Surrogate-model predictions

When the Nb_Ga-Zr_Ga complex in monoclinic Ga2O3 is calculated with ML-HSE06, the binding energy for all-neutral constituents is 0.15 eV.

We ran surrogate HSE06 on substitutional Cd on the Ga sublattice next to a Na_i interstitial in zinc-blende GaAs and found that its binding energy (positive if they attract) (between neutral defects) is 1.77 eV.

When the nearest-neighbour configuration of the Fe_i defect and the Y_Hf substitutional defect in monoclinic HfO2 is calculated with ML-HSE06, the pair binding energy at total charge -1 is 0.19 eV.

We ran estimated HSE06 on phosphorus substituting for germanium paired with tellurium on the germanium site in α-Ge and found that its binding energy (positive if they attract) (between neutral defects) is 0.33 eV.

When Mn on Ga's site next to Mn on Ga's site in hexagonal GaN is calculated with ML-predicted HSE06, the Fermi-level-dependent binding energy at mid-gap is 0.56 eV.

When Li on Al's site next to interstitial H in corundum (Al2O3) is calculated with ML-predicted HSE06, the binding energy (positive if they attract) (Li_Al(-2) + H_i(+1) → Li_Al–H_i(-1)) is 1.7 eV.

When a F atom at an interstitial site beside a B_Si substitution in 4H-SiC is calculated with ML-predicted HSE06, the pair binding energy for a Fermi level at the valence band's top is 1.63 eV.

We ran ML-estimated HSE06 on a nearest-neighbor pair of a vacant As site and Mo replacing an In atom in CuAu-I ordered InGaAs2 (P-4m2) (an ordered alloy) and found that its energy lowering upon pairing, Mo_In(+1) + v_As(+1) → Mo_In–v_As(+2) is -0.16 eV.

We ran ML-predicted HSE06 on Ag substituting for Si adjacent to the Y-on-Si substitution in Si-I and found that its complex binding energy, Ag_Si(-1) + Y_Si(-1) → Ag_Si–Y_Si(-2) is 0.98 eV.

When Lu on Hf's site next to Si on Hf's site in Hf0.5Zr0.5O2 in hafnia's polar orthorhombic form, with Hf and Zr in alternate (001) planes is calculated with ML-estimated HSE06, the pair binding energy (Lu_Hf(0) + Si_Hf(+1) → Lu_Hf–Si_Hf(+1)) is 0.39 eV.

When the nearest-neighbour configuration of substitutional S on the As site and a vacancy left by a missing Al atom in B3 AlAs is calculated with estimated HSE06, the pair binding energy for a Fermi level at the conduction band's bottom is 1.73 eV.

When As substituting for La and a single C atom replacing La on neighbouring sites in hexagonal La2O3 is calculated with ML-estimated HSE06, the neutral complex dissociation energy is 1.7 eV.

When Si on N's site next to Ta on Al's site in w-AlN is calculated with estimated HSE06, the fixed-charge binding energy (q = +1) is 2.08 eV.

When substitutional Ge on the O sublattice paired with substitutional Sn on the Ge sublattice in quartz-type GeO2 is calculated with ML-HSE06, the binding energy (positive if they attract) (Ge_O(-2) + Sn_Ge(0) → Ge_O–Sn_Ge(-2)) is 0.73 eV.

We ran surrogate HSE06 on Cd on B's site next to Ti on B's site in BN (F-43m) and found that its complex binding energy, Cd_B(-1) + Ti_B(-1) → Cd_B–Ti_B(-2) is -0.17 eV.

We ran ML-HSE06 on a complex of substitutional Mn on the Zn sublattice and an O atom at an interstitial site in wurtzite ZnO (P63mc) and found that its neutral-state association energy is 0.47 eV.

When substitutional Nb on the W site as a nearest neighbour of Sc substituting for W in bulk 2H-WSe2 is calculated with ML-estimated HSE06, the neutral complex dissociation energy is 0.56 eV.

When Na on C's site next to S on C's site in C (Fd-3m) is calculated with estimated HSE06, the equilibrium binding energy at the valence band's top is 1.56 eV.

We ran ML-HSE06 on Cl on the S sublattice paired with the Sr_Mo substitutional defect at nearest-neighbour distance in bulk 2H-MoS2 and found that its binding energy (Fermi level at the conduction band's bottom) is 0.94 eV.

We ran ML-predicted HSE06 on one Ge atom in place of a host Sc atom in the first coordination shell of Ge at a site normally held by Sc in bixbyite Sc2O3 and found that its charge-neutral pair binding energy is 1.99 eV.

We ran estimated HSE06 on the La_Zr-Na_i complex in monoclinic ZrO2 and found that its complex binding energy for total charge +2 is 0.13 eV.

We ran surrogate HSE06 on the In_Ce substitutional defect with a single Mg atom replacing Ce as its nearest neighbour in fluorite CeO2 and found that its defect-pair binding energy for In_Ce(-1) + Mg_Ce(-2) → In_Ce–Mg_Ce(-3) is 0.08 eV.

When Zn on the Sn sublattice with the K interstitial as its nearest neighbour in rutile SnO2 (P42/mnm) is calculated with ML-predicted HSE06, the association energy for Zn_Sn(-1) + K_i(+1) → Zn_Sn–K_i(0) is 1.02 eV.

When the F_O-Mn_In complex in crystalline InGaZnO4, with Ga and Zn ordered in rows is calculated with estimated HSE06, the energy released by the reaction F_O(+1) + Mn_In(0) → F_O–Mn_In(+1) is 0.14 eV.

When Ag on Si's site next to interstitial Na in α-quartz SiO2 is calculated with ML-estimated HSE06, the binding energy (positive if they attract) (Ag_Si(0) + Na_i(+1) → Ag_Si–Na_i(+1)) is 0.88 eV.

When a Cu interstitial beside a C atom occupying a N site in sinoite (Si2N2O) is calculated with ML-estimated HSE06, the binding energy of the complex formed via C_N(0) + Cu_i(+2) → C_N–Cu_i(+2) is 0.43 eV.